1. amorphous Hf₁₄.₂Al₁₂.₈Si₈.₅O₆₄.₅: ML-r2SCAN meta-GGA (remark: a learned potential made the glass) static relative permittivity 11
2. Ca₄ScSbS₄ (P4/nmm), (111) slab: ML-r2SCAN meta-GGA surface formation energy 0.5 J/m²
3. indium titanium nitride InTi₄N₅ (C2/m): ML-r2SCAN meta-GGA formation enthalpy -1.5 eV per atom
4. amorphous Ba₃₂.₉B₁₁.₈Ca₂.₄O₅₂.₉: ML-r2SCAN+rVV10 (remark: a learned potential made the glass) elastic modulus 40 GPa
5. Sc₃Be₂Al₃CuPt (P-3m1): ML-r2SCAN meta-GGA predicted band gap 0.0 eV
6. copper thiophosphate (Pmn2₁), selenium-on-sulfur substitution, in the growth that favours it most: ML-r2SCAN with HSE06 band edges (remark: further charges may be stable) formation energy for EF in the middle of the band gap 0.1 eV
7. C-type Pr₂O₃(110)/LaAlP₂(112) [P-4m2] [zincblende (110)] junction: ML-r2SCAN+rVV10 (remark: this method failed a lab check) ideal work of separation 1.5 J/m²
8. a-SiO₂/a-HfO₂ interface with Sm–Tm oxide interlayer (cation ratio 75:25): ML-r2SCAN meta-GGA (remark: a learned potential made the glass; this method failed a lab check; the HfO2 is largely crystalline) ΔVth -0.44 V
9. Ce4ZrO10 (I4/m): ML-HSE06 hybrid DFT predicted band gap 3.5 eV
10. scandium tellurate (Pca2₁), temperature: 300: ML-r2SCAN meta-GGA isotopically pure average lattice thermal conductivity at room temperature (r2SCAN, BTE) 7 W/mK
11. SiMoO5 (Immm): ML-r2SCAN+rVV10 formation enthalpy -2.3 eV per atom
12. ordered KGe₀.₅Si₀.₅ (Cmcm), diffusion of interstitial potassium, ion charge: 1, path: the easiest: ML-r2SCAN+rVV10 on a learned potential's paths Em 0.1 eV
13. GaAs₁₋ₓPₓ (x = 0.3125)–Ge heterointerface grown on GaSb(001): ML-HSE06 + spin-orbit coupling (remark: this method failed a lab check) valence band step from Ge to GaAs₀.₆₈₇₅P₀.₃₁₂₅ -0.5 eV
14. amorphous La₃₅Hf₄.₆Si₂.₁O₄₃.₁N₁₅.₂: ML-r2SCAN+rVV10 (remark: a learned potential made the glass) elastic modulus 79 GPa
15. KNaLa2Fe2W2O12 (R3): ML-r2SCAN+U and HSE06 electronic contribution to the dielectric constant 4.6
16. amorphous Al69La21Sb10 oxide: ML-r2SCAN meta-GGA (remark: a learned potential made the glass) predicted Eg including tail states 3.8 eV
17. KTaₓNb₁₋ₓO₃ (x = 0.5)–NaSbO₃ heterointerface grown on Ba₀.₅Sr₀.₅TiO₃(001): an ML model of a dielectric-dependent hybrid + spin-orbit coupling (remark: this method failed a lab check) conduction band step from KTa₀.₅Nb₀.₅O₃ to NaSbO₃ -0.9 eV
18. Ti₅Si₃(0001)/BeTe(110) junction: ML-r2SCAN+rVV10 (remark: this method failed a lab check) ideal work of separation 1.6 J/m²
19. amorphous Si₂₆.₅B₅.₇Y₃.₆O₅₈.₄N₅.₈: ML-r2SCAN with HSE06's shift (remark: a learned potential made the glass; this method failed a lab check) predicted band gap energy by the Tauc method 6.1 eV
20. In0.9375Al0.0625P/Al0.125Ga0.875As0.0625Sb0.9375 on InP(001): ML-HSE06 + spin-orbit coupling (remark: this method failed a lab check) conduction band step from In₀.₉₃₇₅Al₀.₀₆₂₅P to Al₀.₁₂₅Ga₀.₈₇₅As₀.₀₆₂₅Sb₀.₉₃₇₅ 0.5 eV
21. neptunium sulfide Np₉S₂ (Cmc2₁), interchange of one Np atom and one S atom, charge: 0: ML-r2SCAN meta-GGA energy required to interchange two atoms on nearby lattice sites 2.0 eV
22. R-3m CdCN2(01-12) on P21/c Ca3WO6(001): ML-r2SCAN+rVV10 with HSE06 band edges valence band step from Ca₃WO₆ to CdCN₂ 1.7 eV
23. barium strontium lutetium oxide BaSr₂Lu₆O₁₂ (P-6): ML-r2SCAN, quasi-harmonic to first order mean linear thermal expansion coefficient at room temperature from r2SCAN 9 ×10⁻⁶ K⁻¹
24. amorphous Si11Ga19Ge10Te60: an ML model of a learned potential density 4.9 g/cm^3